Estimates for ideal, clean interfaces

orthorhombic Pd3B(001) on cubic TiN(100) by surrogate r2SCAN+rVV10 => work of separation 2 J/m²
MoSi2-type TaNi2(001) on tetragonal NbP(001) by surrogate r2SCAN+rVV10 => work of separation 4.45 J/m²
Pm-3m TiRe(100) on Cmcm VB(010) by surrogate r2SCAN+rVV10 => work of separation 9.2 J/m²
Ir(001)/TiSi2(010) (C54 type) by surrogate r2SCAN+rVV10 (remark: this method has passed no lab check, and failed one on pairs that react) => work of separation 5.16 J/m²
perovskite Ti3AlC(110) on TaN(11-20) (P-6m2) by surrogate r2SCAN+rVV10 => work of separation 4.99 J/m²
Na(110)/Pt-terminated delafossite-structured PtCoO2(0001) by surrogate r2SCAN+rVV10 (remark: this method has passed no lab check, and failed one on pairs that react) => work of separation 2.32 J/m²
WC-type MoP(10-11) on tetragonal TiAl(110) by surrogate r2SCAN+rVV10 => work of separation 4.01 J/m²
orthorhombic InGaN2(100) [wurtzite (11-20)] on tetragonal BaTiO3(100) by surrogate r2SCAN+rVV10 => work of separation 2.62 J/m²